Machine-learning estimates, not calculations

At the surrogate HSE06 hybrid DFT level, the silver–aluminum complex (Ag_{Hf}–Al_{Hf}) in orthorhombic HfO₂ (Pca2₁) (remark: shallow levels aren't counted) shows a transition level below conduction band (-2/-3) of 3.93 eV.

At the ML-HSE06 hybrid DFT level, B on C's site next to interstitial Cu in 4H-SiC (P63mc) (remark: shallow levels aren't counted) shows a transition level above valence band (+1/0) of 0.26 eV.